| compound | space group | case | functional | ionization energy [eV] |
|---|---|---|---|---|
| CdCr<sub>2</sub>O<sub>4</sub>(110) surface | Fd-3m | from the bulk band edges | ML-HSE06 | 6.15 |
| Sr4Ga(ZrN2)N3 | P21/c | (010) surface, from the bulk band edges | ML-r2SCAN | 2.42 |
| C<sub>2</sub>H<sub>3</sub>ClOS(101) surface | Pnma | from the bulk band edges | ML-HSE06 | 6.95 |
| Ga<sub>4</sub>TiO<sub>8</sub>(71-1) surface | C2/m | from the bulk band edges | ML-r2SCAN | 8.15 |
| LuYAl2O6 | Pmn21 | (111) surface, from the bulk band edges | ML-HSE06 | 7.81 |
| SO<sub>2</sub>(100) surface | P4<sub>2</sub>/mbc | from the bulk band edges | ML-HSE06 | 9.14 |
| GeInTe | C2/m | (10-1) surface, from the bulk band edges | ML-r²SCAN+rVV10 | 4.73 |
| Ba2ScAlTe5 | Cmc21 | (010) surface, from the bulk band edges | ML-r²SCAN+rVV10 | 5.64 |
| YV<sub>3</sub>O<sub>9</sub>(10-1) surface | C2/c | from the bulk band edges | ML-HSE06 | 9.72 |
| Li<sub>2</sub>CaTiO<sub>4</sub>(110) surface | Pmn2<sub>1</sub> | from the bulk band edges | ML-r2SCAN | 5.67 |
| FeP4 | C2/c | (110) surface, from the bulk band edges | ML-r2SCAN | 5.25 |
| ZnP<sub>2</sub>(100) surface | Pna2<sub>1</sub> | from the bulk band edges | ML-HSE06 | 5.25 |
| Gd<sub>2</sub>(CN<sub>2</sub>)NI(010) surface | Cmmm | from the bulk band edges | ML-HSE06 | 6.04 |
| NbF<sub>4</sub>(001) surface | P2<sub>1</sub>/c | from the bulk band edges | ML-HSE06 | 7.42 |
| Cu<sub>2</sub>Ag<sub>2</sub>B<sub>6</sub>O<sub>15</sub>(11-1) surface | C2/m | from the bulk band edges | ML-HSE06 | 8.09 |
| CaCuF4 | I41/a | (110) surface, from the bulk band edges | ML-HSE06 | 8.98 |
| Ba2CdS3 | Pnma | (100) surface, from the bulk band edges | ML-HSE06 | 5.38 |
| ordered In<sub>0.25</sub>Ga<sub>0.75</sub>Sb(001) surface | C2 | from the bulk band edges | ML-HSE06 | 4.56 |
| CrSiS<sub>3</sub>(0001) surface | R-3 | from the bulk band edges | ML-r²SCAN+rVV10 | 6.17 |
| Ge<sub>2</sub>AsPSe<sub>3</sub>S<sub>3</sub>(0001) surface | P-31m | from the bulk band edges | ML-r²SCAN+rVV10 | 5.73 |
| Ca1 Cr1 F7 Pd1(001) slab | P2/c | from the bulk band edges | ML-r²SCAN+U | 7.10 |
| GeO | Cmce | (001) surface, from the bulk band edges | ML-HSE06 | 5.53 |
| CsRbBi<sub>2</sub>O<sub>4</sub>(100) surface | C2 | from the bulk band edges | ML-HSE06 | 4.67 |
| MgI<sub>2</sub>(100) surface | C2/m | from the bulk band edges | ML-HSE06 | 6.92 |
| BeO | P63mc | (11-20) surface, from the bulk band edges | ML-r2SCAN | 7.74 |
| RbKTl2I4 | P2/m | (014) surface, from the bulk band edges | ML-r²SCAN+rVV10 | 5.52 |
| Ba<sub>2</sub>LaGaTe<sub>5</sub>(100) surface | Cmc2<sub>1</sub> | from the bulk band edges | ML-HSE06 | 4.85 |
| Na<sub>2</sub>Zn<sub>2</sub>CN<sub>6</sub>(01-12) surface | P-3m1 | from the bulk band edges | ML-r2SCAN | 4.22 |
| (NH<sub>4</sub>)<sub>2</sub>PaF<sub>7</sub>(100) surface | P2<sub>1</sub>/c | from the bulk band edges | ML-HSE06 | 9.62 |
| LiPdGaO4 | Imma | (011) surface, from the bulk band edges | ML-HSE06 | 6.41 |
| Tl<sub>2</sub>GeS<sub>3</sub>(20-1) surface | C2/m | from the bulk band edges | ML-r²SCAN+rVV10 | 5.10 |
| SrCaZnAs2 | Cmc21 | (010) surface, from the bulk band edges | ML-r²SCAN+rVV10 | 2.71 |